Approximate values: calculated results with some random noise added.

For a system consisting of diffusion of the C_{O}-V_{O} complex in wurtzite BeO (charge state 0), the approximate DFT-HSE06 highest TS energy among impurity hops is about 1.4 eV.
The approximate DFT-r2SCAN data give the highest TS energy among impurity hops for diffusion of the C_{O}-V_{O} complex in bixbyite Sc2O3 (charge state 0) as about 1.82 eV.
System: diffusion of the Si_{Ti}-V_{Ti} complex in hcp Ti; functional: approximate DFT-r2SCAN; highest TS energy among impurity hops: 1.25 eV.
System: diffusion of the Mg_{Cu}-V_{Cu} complex in fcc Cu; functional: approximate DFT-r2SCAN; highest TS energy among impurity hops: about 0.30 eV.
Within the approximate DFT-r2SCAN approximation, the highest TS energy among impurity hops for diffusion of the F_{O}-V_{O} complex in rhombohedral LaAlO3 (charge state +3) (remark: The guest and the vacancy have formal charges of one sign, so they may repel, and be kept together only by the definition) takes the value 0.62 eV.
Question: For diffusion of the Al_{Ni}-V_{Ni} complex in fcc Ni, what is the highest TS energy among impurity hops in approximate DFT-r2SCAN? Answer: about 0.89 eV.
At the approximate DFT-HSE06 level, the highest TS energy among impurity hops for diffusion of the Cl_{Te}-V_{Te} complex in zinc-blende ZnTe (charge state +3) (remark: The guest and the vacancy have formal charges of one sign, so they may repel, and be kept together only by the definition; The lowest form's or the saddle's largest moves, in the smaller cell and then in HSE06, add up to over 0.8 Å, so HSE06's value is less sure) is about 1.0 eV.
